Formula  Symmetry  Case  Method  Remark  Result
Al9BBeO16  R3m, rhombohedral  evaluated at temperature T = 300 K  ML-DFT (r2SCAN)  -  lattice thermal conductivity without isotope scattering 22.9 W/(m·K)
cubic SrPd2(110)/α-Ta(110) interface, coincidence cell 2  -  -  ML-r2SCAN+rVV10  this method failed a lab check  W_sep 3.58 J m⁻²